## tetragonal MnNi2Se2Te [P-4m2, tetragonal]
ML-r²SCAN+rVV10 results
net magnetic moment μ: 0.263 μ_B/atom

## hexagonal Al3Mg3PtV [P6_3/mmc, hexagonal]
ML-r²SCAN results
net magnetic moment μ: 0.000 μ_B/atom

## TcGe9Bi3N3 [C2/m]
ML-r²SCAN results
net magnetic moment μ: 0.000 μ_B/atom

## orthorhombic CrO5Sc2 [Pmc2_1, orthorhombic]
ML-r²SCAN+U results
net magnetic moment μ: 0.146 μ_B/atom